# Estimates from a network trained on simulations for known or invented materials

ML-DFT (r2SCAN) run on Ca4Co2Zn3 (space group C2/m) finished: hydrostatic bulk modulus = 36 GPa
ML-r2SCAN+rVV10 run on C24H20Fe3N10O10 (space group P-1, triclinic) finished: hydrostatic bulk modulus = 25 GPa
ML-DFT (r2SCAN) run on Sr2Au4Zn3Sn (space group P-4m2) finished: hydrostatic bulk modulus = 73 GPa
ML-DFT (r2SCAN) run on Al4CaSrO8 (space group Imm2, orthorhombic) finished: hydrostatic bulk modulus = 97 GPa
ML-DFT (r2SCAN) run on Os4BiZr2Ba5O21 (space group P-3m1, trigonal) finished: hydrostatic bulk modulus = 160 GPa
ML-DFT (r2SCAN) run on AlNbCoSi (space group Pmmm, orthorhombic) finished: hydrostatic bulk modulus = 184 GPa
ML-DFT (r2SCAN) run on Ba6CaMg2S9 (space group R3) finished: hydrostatic bulk modulus = 46 GPa
ML-DFT (r2SCAN) run on Sr4Sn5In (space group P4/mmm) finished: hydrostatic bulk modulus = 36 GPa
ML-DFT (r2SCAN) run on Nb4TaZn5 (space group P4/mmm) finished: hydrostatic bulk modulus = 156 GPa
ML-DFT (r2SCAN) run on AlNiY (space group Pnma, orthorhombic) finished: hydrostatic bulk modulus = 98 GPa
ML-DFT (r2SCAN) run on Ni2FeAlY2 (space group P-31c, trigonal) finished: hydrostatic bulk modulus = 96 GPa
ML-DFT (r2SCAN) run on Ni4OF6 (space group P63mc, hexagonal) finished: hydrostatic bulk modulus = 125 GPa
ML-r2SCAN+rVV10 run on CuTiO2(TeO3) (space group P-1) finished: hydrostatic bulk modulus = 65 GPa
ML-DFT (r2SCAN) run on Cr6TeSe5 (space group C2/m, monoclinic) finished: hydrostatic bulk modulus = 74 GPa
ML-r2SCAN+rVV10 run on Ca2YCrTe4 (space group P2/m) finished: hydrostatic bulk modulus = 49 GPa
ML-r2SCAN+rVV10 run on Gd6Po3SbTe2AuS6 (space group P-1, triclinic) finished: hydrostatic bulk modulus = 52 GPa
ML-DFT (r2SCAN) run on AlMo7 (space group R-3m, rhombohedral) finished: hydrostatic bulk modulus = 245 GPa
ML-r2SCAN+rVV10 run on EuClBr (space group Pnma, orthorhombic) finished: hydrostatic bulk modulus = 40 GPa
ML-DFT (r2SCAN) run on Mn2CoPt9 (space group P4/mmm) finished: hydrostatic bulk modulus = 235 GPa
ML-DFT (r2SCAN) run on Y3Bi2S (space group Immm) finished: hydrostatic bulk modulus = 66 GPa
ML-DFT (r2SCAN) run on RuAgNiBa (space group P-1, triclinic) finished: hydrostatic bulk modulus = 56 GPa
ML-DFT (r2SCAN) run on Li3La2Sc3Fe2 (space group Pm-3m) finished: hydrostatic bulk modulus = 40 GPa
ML-DFT (r2SCAN) run on Ta2Si2Ir3Pd3Pt16 (space group Pmm2, orthorhombic) finished: hydrostatic bulk modulus = 264 GPa
ML-DFT (r2SCAN) run on Zn2NiSr3Ba3 (space group Imm2, orthorhombic) finished: hydrostatic bulk modulus = 16 GPa